# A fitted model's guesses for possibly hypothetical materials

Calculations on amorphous In0.95La0.05O0.38N0.74 with ML-r2SCAN+rVV10 (remark: a learned potential made the glass) yield a Young's modulus of elasticity of 95 GPa.
Calculations on amorphous Sb34Se28As25Ge13 with ML-r2SCAN+rVV10 (remark: a learned potential made the glass) yield a Young's modulus of elasticity of 27.7 GPa.
With ML-r2SCAN+rVV10, we obtain for amorphous Si0.79Ti0.21O1.56N0.3 (remark: a learned potential made the glass) a Young's modulus of elasticity of 89 GPa.
With ML-r2SCAN+rVV10, we obtain for amorphous Ge22Se66S12 (remark: a learned potential made the glass) a Young's modulus of elasticity of 12.5 GPa.
Calculations on amorphous Co43H30C27 (ρ = 2.325 g/cm³) with ML-r2SCAN+rVV10 (remark: a learned potential made the glass) yield a Young's modulus of elasticity of 206 GPa.
With ML-r2SCAN+rVV10, we obtain for amorphous SiO2/GeO2-doped SrO (10 mol% SiO2 and 7 mol% GeO2) (remark: a learned potential made the glass) a Young's modulus of elasticity of 56 GPa.
With ML-r2SCAN+rVV10, we obtain for amorphous Se54Te32As14 (remark: a learned potential made the glass) a Young's modulus of elasticity of 15.8 GPa.
With ML-r2SCAN+rVV10, we obtain for amorphous Al0.63Si0.23Sc0.14O0.65N0.65 (remark: a learned potential made the glass) a Young's modulus of elasticity of 180 GPa.
Calculations on amorphous Co38B50N12 with ML-r2SCAN (remark: a learned potential made the glass; the modulus is about 15% above a fully relaxed glass's) yield a Young's modulus of elasticity of 211 GPa.
Calculations on amorphous S50Te35Hf15 with ML-r2SCAN+rVV10 (remark: a learned potential made the glass) yield a Young's modulus of elasticity of 24.8 GPa.
Calculations on amorphous Hf0.53Ta0.34Ba0.13O0.84N0.8 with ML-r2SCAN+rVV10 (remark: a learned potential made the glass) yield a Young's modulus of elasticity of 127 GPa.
Calculations on amorphous SiO2-ZnO-P2O5-Al2O3 (24.6 mol% ZnO, 8.8 mol% P2O5 and 8.2 mol% Al2O3, balance SiO2) with ML-r2SCAN+rVV10 (remark: a learned potential made the glass) yield a Young's modulus of elasticity of 64 GPa.